Machine-learning estimates, not calculations

Formula & Symmetry & System & Theory & Remark & Result \\
\hline
monoclinic HfO2 & P21/c & Ba on Hf's site next to interstitial Fe & surrogate HSE06 & shallow levels aren't counted & E(1-/2-) - E$_{VBM}$ 4.12 eV \\
A-type La$_{2}$O$_{3}$ & - & Co-Li pair (Co$_{i}$–Li$_{i}$) & ML-predicted HSE06 & shallow levels aren't counted & E(4+/3+) - E$_{VBM}$ 1.36 eV \\